This document contains no calculations or measurements, only machine-learned estimates of what each named method would give. Some random noise has been added.

The surrogate HSE06 prediction for the association energy (energy released on pairing, with all species neutral) of the nearest-neighbour configuration of the Na interstitial and one F atom in an interstitial position in silicon is 1.0 eV.
Modelling an interstitial W atom bound to the vacancy-dopant cluster Ge2V in Si (Fd-3m) with surrogate HSE06, one finds that the interstitial trapping energy (energy before capture minus energy after, neutral charge states throughout) is 3.27 eV.
Result for a single Ge vacancy in the first coordination shell of the La-on-Ge substitution in SiGe, ordered as zinc blende (the real alloy is random), surrogate HSE06 level, pair binding energy (neutral charge states, negative if unbound): 2.82 eV.
In surrogate HSE06, the trapping energy (energy released when the neutral cluster binds one more neutral interstitial) associated with interstitial Cu bound to a complex of one vacancy and one Be on adjoining lattice sites in silicon is about 3.3 eV.
System: the Mo interstitial added to a monovacancy with four Sn substituted in its first shell in silicon; functional: surrogate HSE06; interstitial detachment energy (cost of moving the added interstitial far from the cluster, all species neutral): about 1.9 eV.
As for the complex formed when one N atom in an interstitial position joins a complex of one vacancy and two Be on adjoining lattice sites in Si, the neutral-interstitial binding energy with surrogate HSE06 comes out at about 4.4 eV.
The value we adopt for the surrogate HSE06 interstitial-to-cluster binding energy of an extra H atom between lattice sites attached to the BeV complex in Si (remark: all defects neutral) is 2.7 eV.
In surrogate HSE06, the defect-pair binding energy (all species neutral, positive for attraction) associated with the Mn-on-Ge substitution adjacent to one Na atom in an interstitial position in SiGe, ordered as zinc blende (the real alloy is random) is 1.8 eV.
For germanium containing an interstitial B atom and the B-on-Ge substitution as nearest neighbours, we find the surrogate HSE06 neutral-state binding energy to be 2.2 eV.
Question: For a defect pair in SiGe, ordered as zinc blende (the real alloy is random) with a single Cu atom replacing Si next to the Ru-on-Ge substitution, what is the neutral binding energy (referenced to the two isolated neutral defects, positive if pairing is favoured) in surrogate HSE06? Answer: 0.70 eV.
Turning to the nearest-neighbour configuration of an interstitial Ti atom and a substitutional Re atom in silicon (remark: all defects neutral), the surrogate HSE06 defect-defect binding energy amounts to 1.9 eV.
The binding energy (neutral pair relative to its separate neutral parts, positive if bound) for B at a site normally held by Ge immediately neighbouring substitutional Ca on the Ge site in germanium, according to surrogate HSE06, is about 0.7 eV.
Here the interstitial trapping energy (energy before capture minus energy after, neutral charge states throughout) for a single Co interstitial held at the dopant-decorated vacancy AlV in silicon is given by surrogate HSE06 as 3.4 eV.
Property: interstitial detachment energy (cost of moving the added interstitial far from the cluster, all species neutral); system: the complex formed when interstitial B joins a monovacancy with three Sn substituted in its first shell in germanium; surrogate HSE06 value: 4.49 eV.
